Learned estimates of DFT results for real and hypothetical materials (not first-principles results).

## ScCu6Te2 (No. 123), (112)-oriented surface
ML-BEEF-vdW, on RPBE's structures results
BEEF-vdW adsorption energy of CO: -0.90 eV

## SrY2Zr6N9 (P-31m), (10-11) surface
ML-RPBE results
H adsorption energy (RPBE): -0.64 eV

## LiSc3S4 (No. 12), (131)-oriented surface
ML-DFT-r2SCAN results
r2SCAN-calculated adsorption energy E_ads for NH3: -0.90 eV

## Y2MnTe4 (No. 12), (010)-oriented surface
ML-RPBE results
C adsorption energy (RPBE): 4.10 eV

## rubidium orthoborate (Rb3BO3) (No. 63), (111)-oriented surface
an ML model of the study of adsorption in HSE06 (starting from r2SCAN's structures) results
hybrid-DFT (HSE06) adsorption energy for *N: 2.14 eV

## MgCoAl2 (No. 139), (112)-oriented surface
ML-RPBE results
RPBE E_ad(CH3): 0.67 eV

## Hf3Zr2Ti7N12 (P21/m), (111) surface
an ML model of the study of adsorption in HSE06 (starting from r2SCAN's structures) results
hybrid-DFT (HSE06) adsorption energy for *H: -0.40 eV

## Zr2Ta4CuSe4S10 (No. 156), (11-20)-oriented surface
an ML model of the study of adsorption in HSE06 (starting from r2SCAN's structures) results
hybrid-DFT (HSE06) adsorption energy for *H: -0.57 eV

## AlZn2TePO5 (No. 2), (10-2)-oriented surface
an ML model of the study of adsorption in HSE06+D4 (starting from r2SCAN's structures) results
H adsorption energy (HSE06+D4): 0.40 eV

## Ti5O2 (No. 15), (100)-oriented surface
ML-DFT-r2SCAN results
E_ads(Cl) from r2SCAN: -3.14 eV

## ScV4Si2C2 (No. 67), (001)-oriented surface
ML-BEEF-vdW, on RPBE's structures results
BEEF-vdW adsorption energy of CO: -1.97 eV

## Hf4GaC2 (No. 166), (0001)-oriented surface
ML-RPBE results
N adsorption energy (RPBE): -2.63 eV

## Ta3Cu3Ag2GeTe12 (No. 26), (001)-oriented surface
ML-RPBE results
O adsorption energy (RPBE): 1.25 eV

## Pd3Sn2S2 (No. 166), (0001)-oriented surface
ML-RPBE results
RPBE E_ad(CO): -0.27 eV

## PtMg (No. 221), (110)-oriented surface
ML-RPBE results
H adsorption energy (RPBE): -0.49 eV

## Zr5BN4 (R-3m), (0001) surface
an ML model of the study of adsorption in HSE06+D4 (starting from r2SCAN+rVV10's structures) results
S adsorption energy (HSE06+D4): -3.77 eV